Estimates for ideal, clean interfaces

Q: What does ML-r2SCAN+rVV10 give for Pm-3n W(111) on Immm Sr2PdO3(001) (remark: this method failed a lab check: work of separation)?
A: The work of separation W_sep is 2.31 J/m^2.